Predictions of a model fitted to DFT (not simulated directly):

## NaLuW2O8 [I-4]
ML-r2SCAN results
remark: without LO-TO splitting
maximum zone-center phonon frequency (no LO-TO splitting): 931 cm⁻¹

## ordered Cd$_{0.25}$Zn$_{0.75}$Se [P-43m, #215]
ML-r²SCAN+rVV10 results
remark: without LO-TO splitting
maximum zone-center phonon frequency (no LO-TO splitting): 217 cm⁻¹

## YIn$_9$Bi$_2$PtO$_{14}$ [Pm, #6]
ML-r2SCAN results
remark: without LO-TO splitting
maximum zone-center phonon frequency (no LO-TO splitting): 610 cm⁻¹

## Ca2SiGaO5 [Pnma]
ML-r²SCAN+U results
remark: without LO-TO splitting
maximum zone-center phonon frequency (no LO-TO splitting): 971 cm⁻¹